Approximate values: calculated results with some random noise added.

The approximate HSE06 hybrid DFT result for the barrier height for electrons going from GaAs to In0.25Ga0.75As of the interface of In0.25Ga0.75As on GaAs(001) is about -0.4 eV.
The predicted barrier height for electrons going from Ga2AsP to BaTiO3 for a tetragonal BaTiO3(110)/tetragonal Ga2AsP(100) [zincblende (110)] heterostructure, using approximate r2SCAN+rVV10 with HSE06 band edges, is -1.75 eV.
Modelling Ga substituting for Si on the film side of the interface between Si and amorphous Ti0.50Si0.50 (sample 15, site 7, coordinated by 7 Ti and 1 Si) with approximate r2SCAN (Ansatz, unrelaxed), one finds that the ΔΦBn is 0.0 eV.
Based on approximate r2SCAN meta-GGA, the E(0/-) - E_VBM for the Zn-Ga pair (Zn_Al–Ga_Al) in alpha-Al2O3 (R-3c) is estimated at about 1.02 eV.
The value we adopt for the approximate r2SCAN meta-GGA grain boundary segregation free energy of Sc in an hcp Co matrix (T = 850 K) is -0.5 eV.
The barrier height for holes going from SrTa2O6 to LiI obtained with approximate r2SCAN+rVV10 with HSE06 band edges for an orthorhombic SrTa2O6(101)/cubic LiI(111) heterostructure is about -2.41 eV.
Property: rigid work of separation; system: the crystalline Mo3VC4/a-Al2O3 interface (remark: a learned potential made the glass); approximate r2SCAN meta-GGA value: 0.69 J/m^2.
Modelling the vacancy-Ca pair (V_Al–Ca_Al) in AlN (remark: Ca_Al–v_Al(+1) can rearrange into a lower defect; the host may rearrange around Ca_Al–v_Al(+1); the host may rearrange around Ca_Al–v_Al(0); Ca_Al–v_Al can rearrange into a lower defect) with approximate HSE06 hybrid DFT, one finds that the E(+/0) - E_VBM is 1.29 eV.
For Al on Hf's site next to Zr on Hf's site in HfO2 (Pca21), approximate HSE06 hybrid DFT gives the binding energy for EF at midgap (positive = bound) as about -0.06 eV.
According to approximate r2SCAN meta-GGA, the grain boundary segregation free energy for a solid solution of chromium in tungsten at a temperature of 500 K equals -0.48 eV.
Going by approximate HSE06 hybrid DFT, the E_seg (relative to bulk In0.5Al0.5P) for As in place of P at the interface of In0.5Al0.5P on In0.5Ga0.5P(001) (1.55×10¹⁴ per cm²) should be 0.0 eV.
For the 2D heterostructure PtS2/MoO3 (remark: unreliable, as it has next to no gap), approximate r2SCAN+rVV10 with HSE06 band edges gives the barrier height for electrons going from MoO3 to PtS2 as about 2.25 eV.
Within the approximate r2SCAN meta-GGA approximation, the three-dimensional migration energy for S migration by the vacancy mechanism in InP (F-43m, zinc-blende, on P's site, paired with a vacancy of P, charge +2) (remark: The guest and the vacancy have formal charges of one sign, so they may repel, and be kept together only by the definition) takes the value about 2.38 eV.
Property: upper bound to the energy barrier for migration in three dimensions; system: Co hopping between interstitial positions in Ga2O3 (C2/m, β-phase, q=+3) (remark: r2SCAN's barrier changed by -0.31 eV from the smaller supercell to the larger, so it may not be converged in the cell's size; At the highest saddle the closed shell isn't the lowest electronic state; If the spin changes on the way, to 4 unpaired electrons, the barrier in r2SCAN in the smaller cell could be as low as 1.05 eV; In r2SCAN, in the smaller cell, this record's own spin lies at only 0.96 eV at the highest saddle of the path with 4 unpaired electrons; If the spin changes on the way, to 2 unpaired electrons, the barrier in r2SCAN could be as low as 0.83 eV; If the spin changes on the way, to 2 unpaired electrons, the barrier in HSE06 could be as low as 0.78 eV; In r2SCAN, in the smaller cell, this record's own spin lies at only 0.80 eV at the highest saddle of the path with 2 unpaired electrons); approximate r2SCAN meta-GGA value: about 3.04 eV.
